Machine-learning estimates.

* glassy Al₂O₃-SiO₂-La₂O₃ (33.3 mol% Al₂O₃ and 14.8 mol% La₂O₃, balance SiO₂): ML-r2SCAN (remark: a learned potential made the glass) predicted bandgap with tail states 4.31 eV
* amorphous As24Se69S7: ML-HSE06 (remark: a learned potential made the glass) predicted band gap excluding tail states 2.19 eV
* glassy Te₇₂Sb₁₉Ga₉: ML-HSE06 (remark: a learned potential made the glass) predicted band gap excluding tail states 1.19 eV
* amorphous As22Ge11Ga12Te55: ML-r2SCAN+D3 (remark: a learned potential made the glass) predicted band gap excluding tail states 1.05 eV
* glassy La₀.₅₄Si₀.₄₆O₁.₅₁N₀.₁₅: ML-HSE06 (remark: a learned potential made the glass) predicted bandgap with tail states 4.88 eV
* glassy S₇₂Ge₂₄Sb₄: ML-HSE06 (remark: a learned potential made the glass) predicted band gap excluding tail states 3.04 eV
* glassy Te₇₇Sb₁₄S₆As₃: ML-HSE06 (remark: a learned potential made the glass) predicted band gap excluding tail states 1.14 eV
* glassy Se₇₂Ge₁₈As₁₀: ML-r2SCAN+D3 (remark: a learned potential made the glass) predicted band gap excluding tail states 1.78 eV
* glassy GeO₁.₄₁N₀.₄: ML-HSE06 (remark: a learned potential made the glass) predicted bandgap with tail states 3.52 eV
* amorphous Sr61Ge23La16 oxide: ML-r2SCAN (remark: a learned potential made the glass) predicted bandgap with tail states 3.44 eV
* glassy SiO₂-SrO-Y₂O₃ (39.5 mol% SrO and 16.3 mol% Y₂O₃, balance SiO₂): ML-HSE06 (remark: a learned potential made the glass) predicted bandgap with tail states 5.26 eV
* glassy Si₀.₆₅Al₀.₂Y₀.₀₈Ti₀.₀₇O₁.₀₁N₀.₅₇: ML-r2SCAN (remark: a learned potential made the glass) predicted bandgap with tail states 2.35 eV